Predictions of a model fitted to DFT (not calculations)

As2Rb2S6Sn in P-3 was studied in ML-r2SCAN+rVV10, where its electron effective mass m* equals 0.4 m_e.